| Formula | Space group | Case | Method | Remark | Ionisation energy [eV] |
|---|---|---|---|---|---|
| C4H10CuN12 | #14 | (010) surface, from the bulk band edges | ML-HSE | - | 6.8 |
| RbHTeOF4 | P21 | (10-1) surface, from the bulk band edges | ML-HSE | - | 8.2 |
| SbO(AsO4) | #62 | (001) surface, from the bulk band edges | ML-r²SCAN | - | 9.0 |
| Y2Hf3B2N2O9 | #14 | (111) surface, from the bulk band edges | ML-r²SCAN | - | 6.0 |
| (O2)PbF5 | #2 | (011) surface, from the bulk band edges | ML-r²SCAN | - | 9.1 |
| AgYSe2 | P-3m1 | (10-11) surface, from the bulk band edges | ML-r²SCAN | - | 5.4 |
| LaYO2Br2 | #99 | (113) surface, from the bulk band edges | ML-r2SCAN+rVV10 | - | 6.6 |
| Ag2Zn(CO3)2 | #12 | (110) surface, from the bulk band edges | ML-r²SCAN | - | 6.0 |
| Sr3SnSeS3 | #221 | (100) surface, from the bulk band edges | ML-HSE | - | 3.4 |
| Er2MoO6 | #15 | (021) surface, from the bulk band edges | ML-r2SCAN+U | 4f levels left out | 6.9 |
| FeP2O6 | #136 | (001) surface, from the bulk band edges | ML-r2SCAN+U | - | 5.7 |
| Ce2SF4 | R-3m | (10-11) surface, from the bulk band edges | ML-r2SCAN+U | - | 5.0 |
| CBrF3 | #4 | (10-1) surface, from the bulk band edges | ML-HSE | - | 8.9 |
| ZnSiAs2 | #122 | (101) surface, from the bulk band edges | ML-r²SCAN | - | 4.8 |
| LaO2 | #62 | (100) surface, from the bulk band edges | ML-HSE | - | 5.9 |
| Ag2TiS3 | #5 | (110) surface, from the bulk band edges | ML-r²SCAN | - | 5.9 |
| CN2O6 | #14 | (10-1) surface, from the bulk band edges | ML-r²SCAN | - | 8.6 |
| TlTaS3 | #62 | (101) surface, from the bulk band edges | ML-HSE | - | 5.7 |
| SnSeS | #12 | (001) surface, from the bulk band edges | ML-r2SCAN+rVV10 | - | 6.4 |
| BiSbO4 | Cmmm | (131) surface, from the bulk band edges | ML-r²SCAN | - | 6.3 |
| CrP4O11 | #2 | (010) surface, from the bulk band edges | ML-r2SCAN+U | - | 6.0 |
| SnCsBS4 | #4 | (10-1) surface, from the bulk band edges | ML-r2SCAN+rVV10 | - | 5.6 |
| Ca3In2As4 | #15 | (110) surface, from the bulk band edges | ML-HSE | - | 3.9 |
| YB3O6 | #173 | (10-11) surface, from the bulk band edges | ML-HSE | - | 8.5 |